Rough figures, taken from calculations and perturbed at random

Q: What does approximate HSE give for P_i diffusion in corundum Al2O3 (singly negative)?
A: The 3D migration energy barrier Em is 1.02 eV.